Estimates, from a fitted model

# ML-estimated highest optical phonon frequency [cm⁻¹]; ML-estimated thermal conductivity [W/(m K)]; ML-estimated melting temperature T_m [kelvin]
Cd3Cl8Ga2 = 380 0.73 529
Ba8Mg3O26S3Se2 = 1100 1.49 1460
La1.8Bi0.2MnNiO6Pb0.1 = 660 2.43 1815
La2Li0.4Cu0.6O4 = 660 2.36 1861
Sr6I3H9ClBr = 1200 1.27 1063
H2La2O10Sn3 = 1600 3.33 1692
AuN2Rb = 1500 2.05 744
AsSe6Zr2 = 280 2.50 1268
LiNdPdO3 = 630 3.42 1746
As6CdFe2O24Sb2 = 970 3.43 1193
CoITe2 = 240 2.80 934
Eu2NbPS5Sn = 420 0.96 1440
Ti3Tl2Si3TeS12 = 630 0.68 1099
YBaCo2.96V1.04O7 = 710 2.43 1836
CdO6SeSr2 = 790 2.06 1612
Al8K2O13 = 970 4.63 1921
In0.2Ga0.8P = 380 20.0 1479
PbI1.9Br0.1 (P-3m1) = 110 0.51 677
Re3N0.8Br0.2 = 520 21.9 2369
Cs4EuI6 = 110 0.61 921
Nd6O12Te (R-3) = 660 2.29 2368
CdH2CClO3 = 3100 1.52 721
RbNa2AlH6 = 1500 2.47 791
CdCl = 230 1.27 684
Al4Fe3S12Y = 470 1.77 1308
BiNa3S3 = 300 0.91 987
Ag3SeBr0.16I0.84 = 200 0.214 911
AgAs3Zn = 270 1.19 875
CKNTe = 2100 1.60 548
Cs2DyCu3S4 = 320 0.75 1370
Ag3Ga3S2Se6Sn = 360 0.498 1051
CaO9Sr3Ta2 = 850 2.33 2462